Surrogate-model predictions

## hafnium dioxide (HfO$_{2}$) (Pca2$_{1}$), Mo-on-Hf substitution paired with a Mg-on-Hf substitution
ML-predicted HSE results
remark: shallow levels aren't counted
transition level below conduction band (-1/-2): 2.44 eV

## 4H-SiC (P63mc), Na on C's site next to Ru on C's site
ML-estimated HSE results
binding energy (positive if they attract) (Na_C(-2) + Ru_C(0) → Na_C–Ru_C(-2)): 1.26 eV